Predictions of a model fitted to DFT for real and hypothetical materials (not first-principles results):

ML-r2SCAN on a learned potential's paths run on ordered ThSn0.5Si0.5 [#11], Sn vacancy diffusion, path: the easiest finished: E_mig = 0.90 eV
ML-r2SCAN+U run on Zn5OS4(1 0 0) surface [#36] finished: ionisation energy = 6.43 eV
ML-r2SCAN+rVV10 run on C8H14ClNO [P21], (011) surface, from the bulk band edges finished: ionisation energy = 6.01 eV
ML-r2SCAN+rVV10 with HSE06 band edges run on KIn2TaSe4 [#40], v_K defect (remark: further charges may be stable) finished: E(0/-) - E_VBM = 0.12 eV
ML-r2SCAN+rVV10 run on Mg3Rh4Sn [P4/mmm], (101) surface finished: work function φ = 4.03 eV
ML-r²SCAN run on Ni2ThSn3 [#191], neutral v_Sn defect, Sn-rich growth conditions finished: energy of formation = 0.70 eV
ML-r²SCAN run on HfTlAgW3S9 [#15] finished: estimated band gap = 1.41 eV
ML-r²SCAN run on Na2MgHfTe4 [#10] finished: estimated band gap = 0.47 eV
ML-r²SCAN run on GaIr on amorphous Al2O3 (remark: a learned potential made the glass) finished: rigid work of separation = 1.07 J/m^2
ML-r2SCAN with HSE06's shift run on a-Ta2O5-TiO2-La2O3 (molar ratio 30.7:57.1:12.1) (remark: a learned potential made the glass; this method failed a lab check) finished: estimated optical band gap (Tauc) = 4.33 eV
ML-r2SCAN+rVV10 run on Cs2AgAcCl6 [#9] finished: K0 = 21.6 GPa
ML-r²SCAN run on Sr2AuZn7 [#115] finished: ΔEf = -0.30 eV/atom
ML-r²SCAN run on Pd6GaBi [P4/mmm] finished: ΔEf = -0.36 eV/atom
an ML model of a dielectric-dependent hybrid+SOC run on interface of SrTiO3 with K0.5Na0.5TaO3, (001) orientation, at the in-plane lattice constant of BiAl0.25Sc0.75O3 (remark: this method failed a lab check) finished: conduction band step from the first layer to the second layer = 0.06 eV
ML-r2SCAN+U run on PuTi2Ga2BSb2O15 [P42nm] finished: hole mass = 30.2 m₀
ML-r2SCAN+rVV10 run on a-ZnO-SnO2-Ga2O3 (molar ratio 62.6:25.7:11.7) (remark: a learned potential made the glass) finished: mass density = 5.85 g/cm^3